Properties predicted by machine learning for materials that may not exist:

| crystal | space group | case | functional | remark | transition level above valence band (+1/0) [eV] |
|---|---|---|---|---|---|
| SnMgP2 | P21/c | missing P atom (v_{P}) | ML-HSE06 | further charges may be stable | 0.78 |
| VAlO4 | P-1 | vanadium on the Al site | ML-HSE06 | further charges may be stable | 2.29 |